Approximate values: calculated results with some random noise added.

This section concerns a substitutional Bi impurity (Ge or Si site) at the Ge-on-Si(001) interface (1.69×10¹⁴/cm²), whose E_seg (from bulk Si) in approximate DFT (r2SCAN) is 0.00 eV.
Evaluating the E_seg (from bulk Ge) for Sb in place of Ge or Si at the interface of Ge on Si(110) (1.59×10¹⁴ per cm²) with approximate hybrid DFT (HSE06) gives -0.03 eV.
If you need the segregation energy E_seg from the Si0.75Ge0.25 interior for an interstitial H atom at the Si0.75Ge0.25-on-Si(001) interface (1.69×10¹⁴/cm²) (remark: the alloy is an ordered stand-in), approximate DFT (r2SCAN) gives -0.06 eV.
Based on approximate DFT (r2SCAN), the segregation energy E_seg from the In0.5Al0.5As interior for the Sb-for-As or Sb-for-P substitution at the heterointerface of In0.5Al0.5As on (001)-oriented InP (0.72×10¹⁴/cm²) is estimated at about -0.2 eV.
If you need the segregation energy E_seg from the In0.5Ga0.5As interior for the Sb-for-As or Sb-for-P substitution at the heterointerface of In0.5Ga0.5As on (001)-oriented InP (0.72×10¹⁴/cm²), approximate DFT (r2SCAN) gives 0.08 eV.
Entry for the Si0.75Ge0.25/Si(001) heterostructure with an interfacial Ge or Si atom replaced by Se (0.84×10¹⁴/cm²) (remark: the alloy is an ordered stand-in): approximate DFT (r2SCAN) segregation energy E_seg from the Si0.75Ge0.25 interior = -0.01 eV.
For substitutional Ge on the Si site at the GaP/Si(001) interface (0.84×10¹⁴/cm²), the E_seg (from bulk Si) at the approximate DFT (r2SCAN) level of theory is about 0.00 eV.
Result for Cu as an interstitial at the interface of Si0.5Ge0.5 on Ge(001) (1.55×10¹⁴ per cm²) (remark: another sort of site lies lower; the alloy is an ordered stand-in), approximate hybrid DFT (HSE06) level, E_seg (from bulk Ge): about -0.33 eV.
In this work, the E_seg (from bulk Ge) for a substitutional N impurity (Ge or Si site) at the Ge-on-Si(110) interface (1.59×10¹⁴/cm²) (remark: another sort of site lies lower) at the approximate DFT (r2SCAN) level is about -0.6 eV.
The short answer is that the approximate DFT (r2SCAN) segregation energy E_seg from the Si0.5Ge0.5 interior for the Si0.5Ge0.5/Si(111) heterostructure with an interfacial Ge or Si atom replaced by P (1.95×10¹⁴/cm²) (remark: the alloy is an ordered stand-in) is -0.15 eV.
Going by approximate hybrid DFT (HSE06), the E_seg (from bulk Ge) for a substitutional Mg impurity (Ge or Si site) at the Ge-on-Si(001) interface (1.69×10¹⁴/cm²) should be 0.08 eV.
With the approximate DFT (r2SCAN) functional, the segregation energy E_seg from the Si0.25Ge0.75 interior for Mg in place of Ge or Si at the interface of Ge on Si0.25Ge0.75(001) (0.79×10¹⁴ per cm²) (remark: the alloy is an ordered stand-in) works out to -0.23 eV.
The approximate DFT (r2SCAN) functional places the E_seg (from bulk Si) for an interstitial Cl atom at the Si0.75Ge0.25-on-Si(110) interface (1.19×10¹⁴/cm²) (remark: the alloy is an ordered stand-in) at -0.17 eV.
For the Si0.75Ge0.25/Si(110) heterostructure with an interfacial Ge or Si atom replaced by Pb (1.19×10¹⁴/cm²) (remark: the alloy is an ordered stand-in), the approximate DFT (r2SCAN) segregation energy E_seg from the Si0.75Ge0.25 interior is -0.02 eV.
For the Mg-for-Al or Mg-for-Ga substitution at the heterointerface of Al0.25Ga0.75N on (0001)-oriented GaN (2.85×10¹⁴/cm²), the approximate DFT (r2SCAN) segregation energy E_seg from the Al0.25Ga0.75N interior is -0.06 eV.
The approximate DFT (r2SCAN) E_seg (from bulk Si) for the Si0.75Ge0.25/Si(110) heterostructure with an interfacial Ge or Si atom replaced by Al (1.19×10¹⁴/cm²) (remark: the alloy is an ordered stand-in) is -0.2 eV.
Note on substitutional In on the Ge site at the GaAs/Ge(001) interface (0.78×10¹⁴/cm²): E_seg (from bulk Ge) with approximate DFT (r2SCAN) is about -0.61 eV.
